Crystal	Symmetry	System	Functional	Remark	Result
Pt$_3$Sn(111)/YAlO$_3$(010) interface	-	-	ML-r2SCAN+rVV10 with HSE06 band edges	-	n-type SBH 4.48 eV
Ca3Hf2Zr6Ge10	P4mm	-	ML-r2SCAN	-	electrical resistivity at 300 K 42.3 μΩ cm
cubic Pd(111) on top of cubic Y$_2$Ti$_2$O$_7$(110)	-	-	ML-r2SCAN+rVV10	this method failed a lab check	work per unit area to separate the interface into two free surfaces 0.98 J/m²
K3Ti6Ru3Au2	Ibam	-	ML-r2SCAN	-	estimated bandgap energy 0.00 eV
Mg4Pt2AlSi	P-6m2	Si and Pt on each other's sites, charge: 0	ML-r2SCAN	-	swap energy ΔE$_{swap}$ for two nearby atoms 1.44 eV
K2Pb(SO4)2	R-3m	interstitial H, in the growth that favours it most	ML-r2SCAN with HSE06 band edges	further charges may be stable	defect formation energy at mid-gap 1.37 eV
ordered Sn$_{0.5}$Ge$_{0.5}$Se$_2$	I$\bar{4}$	-	ML-HSE06	-	estimated bandgap energy 2.20 eV
SrAu$_2$SnGe	P4/nmm	(001) surface	ML-r2SCAN	-	workfunction 4.40 eV
ScV$_4$GaRhN	Pm	-	ML-r2SCAN, quasi-harmonic to first order	-	direction-averaged linear expansion coefficient α$_L$(300 K) computed with the r2SCAN functional 8.0 ×10⁻⁶ K⁻¹
a-Ge$_{38}$P$_9$Te$_{53}$	-	-	ML-r2SCAN with HSE06's shift	a learned potential made the glass; this method failed a lab check	estimated E$_g$ (Tauc) 0.39 eV
ZnScPF2	P3m1	-	ML-r2SCAN	-	static ε$_r$ 20.3
ZnSeO$_4$ (zinc selenate)	Cmcm	(112) surface	ML-r2SCAN+U	-	ionization energy 8.27 eV
RuGa on AlGaSb2(001)	-	-	ML-r2SCAN with HSE06 band edges	this method failed a lab check	n-type SBH 0.57 eV
HfZrRu	Cmmm	(100) surface	ML-RPBE	-	RPBE-calculated hydrogen adsorption energy ΔE_H* -0.86 eV
CaCl$_2$·10H$_2$O	C2/m	-	ML-HSE06	-	estimated bandgap energy 6.57 eV
Pna21 BeSiN2(010) on F-43m CdSe(110)	-	-	ML-r2SCAN+rVV10	this method failed a lab check	work per unit area to separate the interface into two free surfaces 0.66 J/m²
RaLiIn2Si2PO9	P-1	-	ML-PBEsol	-	G 23.7 GPa
LaH$_4$N$_5$Cl	Cc	-	ML-r2SCAN+rVV10	-	electron effective mass 12.1 m₀
Mn$_2$Pd$_3$S$_6$	R$\bar{3}$m	-	ML-r2SCAN	-	incompressibility 45.1 GPa
Pr$_{0.8}$Zn$_{0.2}$O$_{0.85}$N$_{0.37}$/GaN stack	-	-	ML-r2SCAN with hybrid band edges	a learned potential made the glass; this method failed a lab check; 4f levels left out	electron tunneling barrier 0.48 eV
β-In$_{0.25}$Ga$_{1.75}$O$_3$–β-Al$_{1.5}$In$_{0.5}$O$_3$ heterointerface, (001) orientation, at the in-plane lattice constant of β-In$_{0.5}$Ga$_{1.5}$O$_3$	-	-	an ML model of a dielectric-dependent hybrid + spin-orbit coupling	this method failed a lab check	valence-band edge of β-In$_{0.25}$Ga$_{1.75}$O$_3$ above that of β-Al$_{1.5}$In$_{0.5}$O$_3$ 0.32 eV
NaGaSn2P4	P21	-	ML-r2SCAN	-	E$_f$ -0.25 eV atom⁻¹
cubic PrN(100) on top of cubic C(111)	-	-	ML-r2SCAN+rVV10	this method failed a lab check	work per unit area to separate the interface into two free surfaces 2.64 J/m²
Zr$_2$CoNi	P2$_1$/m	-	ML-r2SCAN	-	E$_f$ -0.32 eV atom⁻¹